Properties predicted by machine learning for known or invented materials.

| compound | method | remark | φBn [eV] |
|---|---|---|---|
| Ag(110)–1L ZrS2 interface | ML-r2SCAN+rVV10 with HSE06 band edges | this method failed a lab check | 0.29 |